Surrogate-model predictions

Within estimated r2SCAN+rVV10, I-4 Ni3P(110) on Fm-3m Ni(110) is found to have a work of separation W_sep of 3.48 J m-2.
Within estimated r2SCAN+rVV10, I4/mmm In(001) on P4/nmm InBi(001) is found to have a work of separation W_sep of 0.59 J m-2.
TiH2(112) on Ag(111) was studied in estimated r2SCAN+rVV10, where its work of separation W_sep equals 1.64 J m-2.
Within estimated r2SCAN+rVV10, Im-3m Fe(110) on P4/nmm LaOCl(001) (remark: this method failed a lab check: work of separation) is found to have a work of separation W_sep of 0.56 J m-2.
RhSi(100) on Hf3Al3C5(0001) was studied in estimated r2SCAN+rVV10, where its work of separation W_sep equals 2.95 J m-2.
the CuZn(110)–CeO2(110) (fluorite type) interface was studied in estimated r2SCAN+rVV10 (remark: this method failed a lab check: a work of adhesion's change between two substrates), where its work of separation W_sep equals 1.43 J m-2.
the Hf(0001)–NiSi2(111) (fluorite type) interface was studied in estimated r2SCAN+rVV10 (remark: this method has passed no lab check, and failed one on pairs that react), where its work of separation W_sep equals 3.67 J m-2.
Fm-3m Rb2Se(111) on Fm-3m Na2Te(111) was studied in estimated r2SCAN+rVV10, where its work of separation W_sep equals 0.32 J m-2.
Nb2Se(001) on Bi4Si3O12(110) was studied in estimated r2SCAN+rVV10 (remark: this method failed a lab check: work of separation), where its work of separation W_sep equals 0.83 J m-2.
Within estimated r2SCAN+rVV10, KSmS2(0001) on MgCl2(0001) is found to have a work of separation W_sep of 0.17 J m-2.
Pr(0001) on WP2(021) was studied in estimated r2SCAN+rVV10, where its work of separation W_sep equals 3.27 J m-2.
Cr2AlC(0001) on TaTe2(20-1) was studied in estimated r2SCAN+rVV10, where its work of separation W_sep equals 1.91 J m-2.
Within estimated r2SCAN+rVV10, ZnF2(101) on NaBiO3(0001) is found to have a work of separation W_sep of 0.44 J m-2.
Within estimated r2SCAN+rVV10, Zr2Se(100) on IrSi(011) is found to have a work of separation W_sep of 2.22 J m-2.
Pd2Si(11-21) on CuInTe2(110) was studied in estimated r2SCAN+rVV10 (remark: this method failed a lab check: work of separation), where its work of separation W_sep equals 1.17 J m-2.
Within estimated r2SCAN+rVV10, Po(100) on Pd7Se4(110) is found to have a work of separation W_sep of 1.31 J m-2.
Within estimated r2SCAN+rVV10, P-3m1 CaMg2Sb2(0001) on Pnma PbBr2(001) is found to have a work of separation W_sep of 0.66 J m-2.
Sb2Se3(100) on LaScO3(100) was studied in estimated r2SCAN+rVV10, where its work of separation W_sep equals 0.59 J m-2.
Pm-3m Ni3Si(111) on Pnnm RuP2(010) was studied in estimated r2SCAN+rVV10 (remark: this method failed a lab check: work of separation), where its work of separation W_sep equals 3.25 J m-2.
NiGe(101) on TaN(11-20) (P-6m2) was studied in estimated r2SCAN+rVV10, where its work of separation W_sep equals 3.21 J m-2.
Within estimated r2SCAN+rVV10, P6422 TaSi2(10-10) on P63/mmc Os(0001) is found to have a work of separation W_sep of 4.3 J m-2.
Within estimated r2SCAN+rVV10, Cu2S(100) on CdTe(110) is found to have a work of separation W_sep of 0.39 J m-2.
Within estimated r2SCAN+rVV10, TaN(11-20) (P-62m) on LaCd(100) is found to have a work of separation W_sep of 3.31 J m-2.
Ni3Sn4(001) on PbSe(111) was studied in estimated r2SCAN+rVV10 (remark: this method failed a lab check: work of separation), where its work of separation W_sep equals 0.65 J m-2.